Surrogate-model predictions

ML-HSE06 gives the arsenic–aluminum complex (As_W–Al_W) in 2H-WSe₂ an association energy (neutral pair from neutral constituents, isolated defects minus complex) of 0.61 eV.
ML-estimated HSE06 predicts that C on O's site next to Li on In's site in bixbyite In2O3 (Ia-3) has an association energy (C_O⁴⁺ + Li_In²⁻ → (C_O–Li_In)²⁺, isolated defects minus complex) of 4.18 eV.
ML-predicted HSE06 predicts that the fluorine–carbon complex (Fᵢ–C_P) in cubic GaP has an association energy (Fermi energy at the valence band edge, isolated defects minus complex) of 1.11 eV.
ML-estimated HSE06 gives the sodium–manganese complex (Naᵢ–Mnᵢ) in 2H-WS₂ an association energy (Mnᵢ⁰ + Naᵢ⁺ + e⁻ → (Mnᵢ–Naᵢ)⁰, isolated defects minus complex) of 0.14 eV.